Machine-learning estimates, not calculations

Calculations on N_int carrying total charge -1 in 3C-SiC with ML-estimated HSE06 yield a migration barrier of 2.44 eV.
Calculations on an iron dopant on a hafnium site paired with vanadium at an interstitial site in baddeleyite-type hafnium(IV) oxide with ML-estimated DFT-HSE06 yield a binding energy (positive if they attract) (between neutral defects) of 4.7 eV.